| crystal | method | remark | n-type barrier height [eV] |
|---|---|---|---|
| monolayer MoTe2 on Rh(110) | ML-r2SCAN+rVV10 with HSE06 band edges | this method failed a lab check | 0.8 |
| monolayer SnS on Nb(110) | ML-r2SCAN+rVV10 with HSE06 band edges | this method failed a lab check | 0.9 |
| monolayer GaSe on PtTe | ML-r2SCAN+rVV10 with HSE06 band edges | this method failed a lab check | 1.4 |
| Re(0001)/single-layer antimonene junction | ML-r2SCAN+rVV10 with HSE06 band edges | this method failed a lab check | 0.8 |
| monolayer GaTe on Cr(110) | ML-r2SCAN+rVV10 with HSE06 band edges | this method failed a lab check | 0.6 |
| Pt3Sn(111)/single-layer antimonene junction | ML-r2SCAN+rVV10 with HSE06 band edges | this method failed a lab check | 0.8 |
| monolayer MoS2 on WSi2(110) | ML-r2SCAN+rVV10 with HSE06 band edges | this method failed a lab check | 0.5 |
| Ca2N/single-layer PdSe2 junction | ML-r2SCAN+rVV10 with HSE06 band edges | this method failed a lab check | 0.9 |